crystal; functional; remark; result
In0.4375Al0.1875Ga0.375P/In0.1875Al0.8125As heterojunction, strained to InP (001); ML-HSE06 with spin–orbit coupling; this method failed a lab check; ΔE_v (In0.4375Al0.1875Ga0.375P relative to In0.1875Al0.8125As) 0.00 eV
InAs/In0.875Al0.125As0.625Sb0.375 on GaSb(001); ML-HSE06 with spin–orbit coupling; this method failed a lab check; ΔE_v (InAs relative to In0.875Al0.125As0.625Sb0.375) -0.32 eV
In0.125Al0.4375Ga0.4375As/In0.8125Al0.1875As on In0.375Ga0.625As(001); ML-HSE06 with spin–orbit coupling; this method failed a lab check; ΔE_v (In0.125Al0.4375Ga0.4375As relative to In0.8125Al0.1875As) -0.19 eV
Al0.4375Ga0.5625N/In0.375Ga0.625N on AlN(0001); ML-HSE06 with spin–orbit coupling; this method failed a lab check; ΔE_v (Al0.4375Ga0.5625N relative to In0.375Ga0.625N) -0.86 eV
Al0.75Ga0.25Sb/Zn0.25Mg0.75S on GaSb(001); ML-HSE06 with spin–orbit coupling; this method failed a lab check; ΔE_v (Al0.75Ga0.25Sb relative to Zn0.25Mg0.75S) 2.13 eV
In0.625Ga0.375As0.0625P0.9375/AlAs0.25Sb0.75 heterojunction, strained to In0.375Al0.625As (001); ML-HSE06 with spin–orbit coupling; this method failed a lab check; ΔE_v (In0.625Ga0.375As0.0625P0.9375 relative to AlAs0.25Sb0.75) -0.66 eV
Al0.0625Ga0.9375As0.5625Sb0.4375/In0.3125Ga0.6875As0.25P0.75 on InP(001); ML-HSE06 with spin–orbit coupling; this method failed a lab check; ΔE_v (Al0.0625Ga0.9375As0.5625Sb0.4375 relative to In0.3125Ga0.6875As0.25P0.75) 0.41 eV
In0.125Al0.875As0.25Sb0.75/Al0.6875Ga0.3125As0.8125Sb0.1875 heterojunction, strained to GaSb (001); ML-HSE06 with spin–orbit coupling; this method failed a lab check; ΔE_v (In0.125Al0.875As0.25Sb0.75 relative to Al0.6875Ga0.3125As0.8125Sb0.1875) 0.02 eV
Ge/Si0.65625Ge0.25Sn0.09375 heterojunction, strained to Si0.75Ge0.25 (001); ML-HSE06 with spin–orbit coupling; this method failed a lab check; ΔE_v (Ge relative to Si0.65625Ge0.25Sn0.09375) 0.45 eV
Si0.71875Ge0.25Sn0.03125/Si0.96875Ge0.03125 on Ge(001); ML-HSE06 with spin–orbit coupling; this method failed a lab check; ΔE_v (Si0.71875Ge0.25Sn0.03125 relative to Si0.96875Ge0.03125) 0.11 eV
GaN/In0.0625Al0.6875Ga0.25N on InN(0001); ML-HSE06 with spin–orbit coupling; this method failed a lab check; ΔE_v (GaN relative to In0.0625Al0.6875Ga0.25N) 0.32 eV
Si0.71875Ge0.28125/Si0.71875Ge0.15625Sn0.125 on Si(001); ML-HSE06 with spin–orbit coupling; this method failed a lab check; ΔE_v (Si0.71875Ge0.28125 relative to Si0.71875Ge0.15625Sn0.125) -0.34 eV